1. 1L-SnO/Hf(0001): ML-r2SCAN+rVV10 with HSE06 band edges (remark: this method failed a lab check) electron barrier 1.60 eV
2. K$_{2}$RbSb$_{3}$As$_{2}$ (R$\bar{3}$m, #166): ML-r2SCAN+rVV10 formation energy -0.45 eV/atom
3. ZrTbNd$_{2}$N$_{4}$ (20$\bar{1}$) (C2/c, #15): ML-BEEF-vdW, on RPBE's structures adsorption energy of H by BEEF-vdW -0.17 eV
4. IrFe$_{14}$Ge (010) (Cmmm, #65): ML-r2SCAN surface energy 2.23 J/m2